Machine-learning estimates, not calculations

BN(0001) [P6_3/mmc]/BeSe(111)A [F-43m] | ML-estimated r²SCAN+rVV10 | work of separation: 0.38 J/m²
Pt(111) [Fm-3m]/NiSb(0001) [P6_3/mmc] | ML-estimated r²SCAN+rVV10 | work of separation: 3.85 J/m²